Neural-network predictions for possibly hypothetical materials

formula, symmetry, functional, mean electron mass [m_e]
CaMgTi4SnO11, Pnma, ML-r²SCAN, 2.40